Formula, Space group, Case, Method, Frequency ω at which the normalized cumulative κL reaches 90% [cm-1]
Ca₂H₃Br, No. 164, at 300 K, ML-r2SCAN meta-GGA, 199
Ba₃MgUS₆, No. 167, at 300 K, ML-r2SCAN+rVV10, 103
SrTiGe₂O₇, No. 62, at 300 K, ML-r2SCAN meta-GGA, 280
BaSrLu₂Cu₂Se₆, No. 81, at 300 K, ML-r2SCAN meta-GGA, 88
Li4HgZnSn2S8, C2, at 300 K, ML-r2SCAN meta-GGA, 97
ScGaTe2Se, C2/m, at 300 K, ML-r2SCAN+rVV10, 84
Tl₂Zn₃S₄, No. 194, at 300 K, ML-r2SCAN+rVV10, 165
CdClBr, P4/nmm, at 300 K, ML-r2SCAN+rVV10, 103
Bi₂CaZrO₆, No. 146, at 300 K, ML-r2SCAN meta-GGA, 153
TiSn(AsO₄)₂, No. 11, at 300 K, ML-r2SCAN+U, 267
P₃H₁₆C₁₇N₇Cl₆O₉, No. 87, at 300 K, ML-r2SCAN meta-GGA, 167
Ag₃BiWSe₅S, No. 2, at 300 K, ML-r2SCAN meta-GGA, 90
RbAlS₂, No. 166, at 300 K, ML-r2SCAN+rVV10, 233
Ac₂NTeF, No. 119, at 300 K, ML-r2SCAN meta-GGA, 218
MnV₂O₇, No. 2, at 300 K, ML-r2SCAN+U, 263
BaAl₂Zr₂O₈, No. 147, at 300 K, ML-r2SCAN meta-GGA, 274